Machine-learning estimates, not calculations

Task: estimate the ML-estimated r2SCAN+rVV10 result for hexagonal Ti2AlN(0001) on hexagonal TiB2(10-11).
Answer: work of separation 4.72 J/m²

Q: What does ML-estimated r2SCAN+rVV10 give for orthorhombic SrSn(001) on trigonal IrGe4(10-10)?
A: The work of separation is 1.52 J/m².

Task: estimate the ML-estimated r2SCAN+rVV10 result for hexagonal Ta2AlC(0001) on rhombohedral AlF3(0001) (remark: this method failed a lab check: work of separation).
Answer: work of separation 1.39 J/m²

Q: What does ML-estimated r2SCAN+rVV10 give for cubic Pt(100) on rhombohedral InSe(0001) (remark: this method failed a lab check: work of separation)?
A: The work of separation is 1.22 J/m².

Q: What does ML-estimated r2SCAN+rVV10 give for cubic Ca3SnO(100) on trigonal CdAs2O6(10-10)?
A: The work of separation is 2.01 J/m².

Q: What does ML-estimated r2SCAN+rVV10 give for rhombohedral NaHoS2(0001) on rhombohedral KBiS2(11-20)?
A: The work of separation is 0.51 J/m².

Task: estimate the ML-estimated r2SCAN+rVV10 result for P63/mmc Ho(10-10) on Pmc21 AlInN2(100) [wurtzite (11-20)] (remark: this method failed a lab check: work of separation).
Answer: work of separation 3.04 J/m²

Q: What does ML-estimated r2SCAN+rVV10 give for I4/m Nb5Se4(100) on I41/amd Sn(101)?
A: The work of separation is 0.43 J/m².